Ca3Y on amorphous HfO2 with 4.5 O/nm² between them was studied in ML-r2SCAN (remark: a learned potential made the glass), where its unrelaxed work of separation equals 3.38 J/m2. Within ML-r2SCAN, Ta3W on amorphous ZrO2 with 7 O/nm² between them (remark: a learned potential made the glass) is found to have an unrelaxed work of separation of 3.18 J/m2. Within ML-r2SCAN, ZrO₂ with an AgV overlayer (remark: a learned potential made the glass) is found to have an unrelaxed work of separation of 1.11 J/m2. HfSiO₄ with a PbW overlayer was studied in ML-r2SCAN (remark: a learned potential made the glass), where its unrelaxed work of separation equals 0.20 J/m2. Al₂O₃ with a largely disordered Al₃Y overlayer, with 2 O/nm² at the interface was studied in ML-r2SCAN (remark: a learned potential made the glass), where its unrelaxed work of separation equals 2.43 J/m2. Al₂O₃ with an AlGa overlayer was studied in ML-r2SCAN (remark: a learned potential made the glass), where its unrelaxed work of separation equals 1.38 J/m2. HfSiO₄ with a crystalline TiZrN₂ overlayer, with 4.5 O/nm² at the interface was studied in ML-r2SCAN (remark: a learned potential made the glass), where its unrelaxed work of separation equals 3.21 J/m2. Within ML-r2SCAN, HfSiO₄ with a GaV overlayer (remark: a learned potential made the glass) is found to have an unrelaxed work of separation of 0.46 J/m2.